Values estimated by a neural network for materials that may not exist:

We ran ML-r2SCAN meta-GGA on amorphous Co81Fe19 (remark: a learned potential made the glass; the modulus is about 15% above a fully relaxed glass's) and found that its Young's modulus (Y) is 160 GPa. When Fe2Co3O8 (Imm2, No. 44) is calculated with ML-r2SCAN+U, the predicted bandgap is 0.97 eV. We ran ML-r2SCAN meta-GGA on AlP(001) contacted by YTe and found that its γ_int is 0.18 J m-2. When a (2 0 -1) slab of Hf5As (C2/m, No. 12) is calculated with ML-r2SCAN meta-GGA, the γ_surf is 1.74 J m-2.